Machine-learning estimates, not calculations

{"compound": "monoclinic HfO2", "system": "nearest-neighbour pair of one Mo atom in place of a host Hf atom and C on the O sublattice", "method": "ML-estimated HSE06", "remark": "shallow levels aren't counted", "transition level for -2/-3 relative to the VBM [eV]": 5.41}
{"compound": "β-Si3N4", "system": "interstitial H atom with Li occupying one Si site as its nearest neighbour", "method": "ML-estimated HSE06", "remark": "shallow levels aren't counted", "transition level above valence band (-2/-4) [eV]": 5.58}